| formula | symmetry | method | remark | result |
|---|---|---|---|---|
| crystalline Rh₃AlN₄/Al₂O₃ stack, interfacial oxygen 2 nm⁻² | - | ML-r2SCAN | a learned potential made the glass; this method failed a lab check | effective work function 4.59 eV |
| niobium monosulfide | Cmcm | ML-r2SCAN, quasi-harmonic to first order | - | mean linear thermal expansion at 300 K by r2SCAN 8.9 10⁻⁶/K |
| ZrOs/CdS (0001̄) Schottky junction | - | ML-r2SCAN with HSE06 band edges | this method failed a lab check | electron barrier 0.38 eV |
| CuAu(101) on Pd2Si(10−11) (Fe2P structure) | - | ML-r2SCAN+rVV10 | this method failed a lab check | work of separation 2.44 J/m² |
| Pt(001) on LaAlO3(11−20) (rhombohedral perovskite structure) | - | ML-r2SCAN+rVV10 with HSE06 band edges | - | electron barrier 2.33 eV |
| Ru-doped Ir at 550 K | - | ML-r2SCAN | - | free energy of segregation to grain boundaries -0.08 eV |
| AuIn₂/Ge (001) Schottky junction | - | ML-r2SCAN with HSE06 band edges | this method failed a lab check | electron barrier 0.68 eV |
| Ga₀.₆Si₀.₄O₁.₀₃N₀.₄₄ in contact with GaN | - | ML-r2SCAN with hybrid band edges | a learned potential made the glass; this method failed a lab check | electron barrier 1.39 eV |
| Sr3HfO5 | Pmc21 | ML-r2SCAN | - | hole mass 3.6 m_e |
| PbSc₅SnTe₈Y₅ | P6̄m2 | ML-r2SCAN+rVV10 | - | bulk modulus 66 GPa |
| Ca₅Si₃/c-BN (001) Schottky junction | - | ML-r2SCAN | - | interface energy 3.22 J/m² |
| ScGa₃/β-Ga₂O₃ (2̄01) Schottky junction | - | ML-r2SCAN with HSE06 band edges | this method failed a lab check | electron barrier -0.22 eV |